Machine-learning estimates, not calculations

Calculations on cubic LaB₆(111) grown on P-AuBr(001) with ML-r²SCAN+rVV10 (remark: this method failed a lab check: work of separation) yield a W_sep of 0.4 J/m2.

Calculations on La(111) bonded to CaMoO₄(001) with ML-r²SCAN+rVV10 (remark: this method failed a lab check: a work of adhesion's change between two substrates) yield a W_sep of 1.86 J/m2.

Calculations on bcc Mo(110) grown on loellingite FeAs₂(001) with ML-r²SCAN+rVV10 (remark: this method failed a lab check: work of separation) yield a W_sep of 3.74 J/m2.

With ML-r²SCAN+rVV10, we obtain for cubic Fe₄N(100) grown on tetragonal SrMoO₄(001) (remark: this method failed a lab check: work of separation) a W_sep of 1.5 J/m2.

Calculations on Pm-3m TaIr3(100) on Fd-3m ZnGa2O4(100) with ML-r²SCAN+rVV10 (remark: this method failed a lab check: work of separation) yield a W_sep of 3.12 J/m2.

Calculations on R-3m Th3N4(0001) on R-3m GaGeTe(0001) with ML-r²SCAN+rVV10 yield a W_sep of 0.59 J/m2.

Calculations on cubic Ir₃Ge₇(110) grown on chalcopyrite ZnSnSb₂(110) with ML-r²SCAN+rVV10 (remark: this method failed a lab check: work of separation) yield a W_sep of 1.51 J/m2.

With ML-r²SCAN+rVV10, we obtain for cubic LaZn(111) grown on 4H SiC(0001)A (remark: this method failed a lab check: work of separation) a W_sep of 3.66 J/m2.

With ML-r²SCAN+rVV10, we obtain for trigonal IrGe₄(10-11) grown on cubic YH₂(111) a W_sep of 1.87 J/m2.

With ML-r²SCAN+rVV10, we obtain for Os(0001) on PbO(001) (litharge structure) (remark: this method failed a lab check: a work of adhesion's change between two substrates) a W_sep of 1.07 J/m2.

Calculations on tetragonal Sn(100) grown on cubic PbS(110) with ML-r²SCAN+rVV10 (remark: this method failed a lab check: work of separation) yield a W_sep of 0.64 J/m2.

Calculations on cubic ThN(100) grown on bcc Li(100) with ML-r²SCAN+rVV10 yield a W_sep of 1.34 J/m2.